These calculated values have been blurred a little, so none is exact

According to approximate HSE06, the (F_O + P_Si) complex in hafnon (HfSiO4) has a binding energy of the complex (positive means attraction) for neutral defects of 3.67 eV.

At the approximate HSE06 level, the (Ca_Ga + H_i) complex in beta-Ga2O3 [C2/m] shows a binding energy of the complex (positive means attraction) for neutral defects of 4.4 eV.